Surrogate-model predictions

CoGa(111) [Pm$\bar{3}$m] with a NbSe$_{2}$(0001) [P6$_{3}$/mmc] overlayer / surrogate r²SCAN+rVV10 / work of separation: 1.85 J/m²